Surrogate-model predictions

Formula & Space group & System & Functional & Remark & Result \\
\hline
c-Si & - & As in place of one Si atom next to a Co atom at an interstitial site & ML-predicted HSE06 & - & binding energy associated with As_Si(+1) + Co_i(0) + e⁻ → As_Si–Co_i(0) 0.22 eV \\
bulk 2H-WS2 & - & interstitial Mn atom and P substituting for W on neighbouring sites & surrogate HSE06 & - & binding energy at E_F = mid-gap 1.47 eV \\
zinc-blende InP & - & substitutional Mg on the In sublattice next to interstitial In & ML-predicted HSE06 & - & charge-neutral pair binding energy 2.02 eV \\
zinc-blende GaAs & - & vacancy-assisted C on As sites (with V_As) carrying total charge -2 & ML-predicted HSE06 & - & energy barrier for diffusion (excluding formation) 2.56 eV \\
α-Al2O3 & - & Mn_Al substitutional defect adjacent to La at a site normally held by Al & ML-estimated HSE06 & - & binding energy associated with La_Al(0) + Mn_Al(0) → La_Al–Mn_Al(0) 0.43 eV \\
antiferrodistortive SrTiO3 & - & Zn-on-Sr substitution next to the Zn_Sr substitutional defect & estimated HSE06 & shallow levels aren't counted & ε(0/-2) referenced to the valence band edge 3.3 eV \\
diamond-cubic Ge & Fd-3m & interstitial Li next to interstitial vanadium (V, which isn't a vacancy) & ML-HSE06 hybrid DFT & - & E$_b$ ((Li$_{\mathrm{i}}$-vanadium$_{\mathrm{i}}$)$^{0}$ from Li$_{\mathrm{i}}^{+}$ + vanadium$_{\mathrm{i}}^{0}$ + e⁻, energy released on pairing) 0.51 eV \\
WSe2 & P63/mmc & Au(i) [+1], bulk 2H & ML-estimated r2SCAN & - & migration barrier 0.81 eV \\
rhombohedral LaAlO3 & - & Cd substituting for Al next to Ge in place of one Al atom & ML-predicted HSE06 & - & binding energy (positive if they attract) (Cd_Al(0) + Ge_Al(+1) → Cd_Al–Ge_Al(+1)) 0.12 eV \\
rock-salt MgO & - & In on Mg's site next to Li on Mg's site & surrogate HSE06 & - & binding energy (Fermi level at the valence band's top) 0.07 eV \\
cubic BN & - & nearest-neighbour configuration of an extra H atom between lattice sites and Ni at an interstitial site & ML-predicted HSE06 & - & binding energy (positive if they attract) (H_i(0) + Ni_i(0) → H_i–Ni_i(0)) 1.52 eV \\
monoclinic HfO2 & - & complex of W substituting for Hf and interstitial Na & surrogate HSE06 & - & pair binding energy (W_Hf(-3) + Na_i(0) → W_Hf–Na_i(-3)) 1.2 eV \\
baddeleyite (ZrO2) & - & nearest-neighbor pair of an extra, interstitial Cr atom and Al on the Zr site & ML-predicted HSE06 & - & energy gain upon Al_Zr(-1) + Cr_i(0) → Al_Zr–Cr_i(-1) 0.67 eV \\
alpha-quartz SiO2 & P3221, trigonal & defect pair of S substituting for O and vanadium at an interstitial site & surrogate DFT-HSE06 & - & binding energy (positive if they attract) (Fermi level at the conduction band's bottom) 0.82 eV \\
Sc2O3 & - & substitutional Mn on the Sc sublattice diffusing with a Sc vacancy carrying total charge -2, bixbyite & ML-estimated r2SCAN & - & migration barrier 2.61 eV \\
4H-SiC & - & first-neighbour pair formed by one Mn atom in place of a host C atom and O substituting for C & ML-predicted HSE06 & - & binding energy (positive if they attract) (Fermi level at the conduction band's bottom) 1.38 eV \\
rutile TiO2 & - & Mn at an interstitial site directly beside Te substituting for O & ML-predicted HSE06 & - & pair binding energy at total charge 0 0.16 eV \\
orthorhombic Si2N2O & - & carbon substituting for silicon next to lanthanum replacing a silicon atom & ML-HSE06 & - & energy gain upon C_Si(0) + La_Si(-1) → C_Si–La_Si(-1) 0.99 eV \\
Ga2O3 & - & interstitial N atoms with charge -1, β-phase & surrogate r2SCAN & - & migration barrier 1.26 eV \\
zinc-blende BAs & - & complex of selenium in place of one arsenic atom and titanium at a boron site & ML-estimated HSE06 & shallow levels aren't counted & transition level above valence band (0/-1) 1.69 eV \\
beta-Si3N4 & P63/m & substitutional Y on the Si site immediately neighbouring Be on the Si sublattice & ML-HSE06 & shallow levels aren't counted & transition level above valence band (+1/0) 0.33 eV \\
CdTe & F-43m & Ta migration by the vacancy mechanism, zinc-blende, on Cd's site, paired with a vacancy of Cd, charge -2 & ML-estimated r2SCAN & - & hopping barrier for long-range diffusion 1.44 eV \\
cuprite Cu2O & - & Ta_Cu-H_i complex & surrogate HSE06 & shallow levels aren't counted & thermodynamic +2/+1 level above the valence band 0.11 eV \\
wurtzite GaN & - & complex of I replacing a N atom and a H atom at an interstitial site & surrogate HSE06 & - & pair binding energy for a Fermi level at the conduction band's bottom 1.17 eV \\
HfSiO4 & I41/amd & migration of interstitial germanium, zircon-type, charge -2 & ML-estimated HSE06 & - & migration enthalpy 0.75 eV \\
YOF & R-3m & Mn_int, q = +3, rhombohedral & ML-HSE06 & - & migration energy 1.93 eV \\
C & Fd-3m & As on C's site next to interstitial Li & surrogate HSE06 & - & stabilization energy of the pair in As_C(+1) + Li_i(+1) → As_C–Li_i(+2) -1 eV \\
In0.5Ga0.5As, with In and Ga in alternate (001) planes (the real alloy is mostly random) & - & complex of substitutional potassium on the gallium sublattice and silicon on the gallium site & ML-estimated HSE06 & shallow levels aren't counted & E(+1/0) − E_VBM 0.11 eV \\
crystalline InGaZnO4, with Ga and Zn ordered in rows & - & S at a site normally held by O with Sn substituting for Ga as its nearest neighbour & ML-HSE06 & - & binding energy (positive if they attract) (between neutral defects) -0.01 eV \\
rutile SnO2 & P42/mnm & nearest-neighbour configuration of Si substituting for O and one Te atom in place of a host O atom & estimated HSE06 & - & pair binding energy for a Fermi level at mid-gap 1.25 eV \\
Y2O3 & Ia-3 & migration of interstitial palladium, bixbyite, charge +1 & ML-estimated r2SCAN & - & migration energy 0.86 eV \\
alpha-SnO & P4/nmm & Sb occupying one Sn site next to a vacancy left by a missing Sn atom & ML-HSE06 & - & binding energy associated with Sb_Sn(+1) + v_Sn(-2) → Sb_Sn–v_Sn(-1) 0.59 eV \\